None of the values below was calculated or measured; each is a machine-learned estimate of what the named method would yield. Some random noise has been added.

The predicted neutral-pair binding energy (positive when the pair is more stable than its separate neutral parts) for a complex of one Y atom in place of a host Si atom and a single O atom replacing Ge at nearest-neighbour separation in SiGe (F-43m), using ML-estimated HSE06, is about 3.7 eV.
Next is silicon with O occupying one Si site sitting right next to a single Sr atom replacing Si, where ML-estimated HSE06 puts the association energy (energy released on pairing, with all species neutral) at 3.5 eV.
ML-estimated HSE06 puts the pair binding energy for one C atom in an interstitial position paired with one N atom in an interstitial position at nearest-neighbour distance in germanium (remark: all defects neutral) at 2.7 eV.
Method: ML-estimated HSE06; property: cluster binding energy (isolated neutral vacancy and dopants minus the neutral cluster); structure: a cluster of two Te and one Se substituted next to a vacancy in silicon; value: about 8.2 eV.
ML-estimated HSE06 pairing energy (isolated neutral defects minus neutral pair, positive if bound) for substitutional vanadium on the Si site and a single Nb interstitial in adjacent positions in the SiGe (F-43m) lattice: 2.1 eV.
